Surrogate-model predictions for possibly hypothetical materials (not first-principles results):

La0.5Y0.5InO3/LaAl0.25Sc0.75O3 interface on a (001) BaSnO3 substrate by an ML model of a dielectric-dependent hybrid+SOC (remark: this method failed a lab check) -> valence band offset of La0.5Y0.5InO3 with respect to LaAl0.25Sc0.75O3 0.0 eV